Compound	Symmetry	Theory	ΔH_f [eV per atom]
La23GaGe2O40	P1, no. 1	ML-r2SCANh	-3.5